Surrogate-model predictions

| Formula | Space group | Case | Theory | Remark | Result |
|---|---|---|---|---|---|
| β-Si3N4 | P63/m | substitutional Sn on the Si site as a nearest neighbour of Be occupying one Si site | ML-estimated HSE06 | shallow levels aren't counted | -1/-2 transition level relative to the CBM (downward) 4.21 eV |
| silicon | - | Mn interstitial beside Se substituting for Si | ML-HSE06 | shallow levels aren't counted | charge transition level (+2/+1) below the conduction band minimum 0.96 eV |
| wurtzite AlN | - | gallium atom occupying an aluminum site paired with an extra, interstitial manganese atom | ML-HSE06 | shallow levels aren't counted | +2/+1 transition level relative to the CBM (downward) 3.55 eV |
| monoclinic ZrO2 | - | substitutional boron on the zirconium sublattice paired with a strontium atom occupying a zirconium site | surrogate HSE06 | shallow levels aren't counted | energy of the 0/-1 transition below the conduction band bottom 4.29 eV |
| 4H-SiC | P63mc | substitutional beryllium on the carbon sublattice paired with sulfur in place of one carbon atom | estimated HSE06 | shallow levels aren't counted | depth of the +1/0 level below the CBM 2.39 eV |
| CaF2 | Fm-3m | P on Ca's site next to Sn on Ca's site | ML-estimated HSE06 | shallow levels aren't counted | charge transition level (-3/-5) below the conduction band minimum 0.53 eV |
| c-In2O3 | - | substitutional Li on the In sublattice next to substitutional Zr on the In sublattice | ML-HSE06 | shallow levels aren't counted | transition level below conduction band (+1/0) 1.99 eV |
| hafnon, HfSiO4 | - | substitutional As on the O sublattice paired with Mo replacing a Si atom | ML-predicted HSE06 | shallow levels aren't counted | distance of the +2/+1 level below the conduction band 5.32 eV |
| anatase TiO2 | - | nearest-neighbour pair of Al substituting for Ti and one Sn atom in place of a host Ti atom | ML-predicted HSE06 | shallow levels aren't counted | E_C − ε(+1/0) 2.93 eV |
| monoclinic HfO2 | P21/c | Nb_Hf-Mn_i complex | ML-estimated HSE06 | shallow levels aren't counted | -1/-2 level below the conduction band minimum 0.86 eV |
| wurtzite BeO | P63mc | substitutional P on the O site and N substituting for O on neighbouring sites | ML-HSE06 | shallow levels aren't counted | E_C − ε(+3/+2) 8.51 eV |
| hexagonal La2O3 | P-3m1 | Ag replacing a La atom next to the O vacancy | estimated HSE06 | shallow levels aren't counted | -2/-4 level below the conduction band minimum 0.12 eV |